# Neural-network predictions for materials that may not exist

formula & symmetry & theory & ionization potential [eV] \\
\hline
K2MgZn2Se4(110) surface & C2/m & ML-r2SCAN+rVV10 & 4.68 \\
La3Bi5O8I4Cl4(201) surface & Cmm2 & ML-r2SCAN+rVV10 & 6.09 \\